Crystal, Method, Remark, Electron barrier height [eV]
WRh3 in contact with β-Ga2O3(100), ML-r²SCAN with HSE06 band edges, this method failed a lab check, 0.67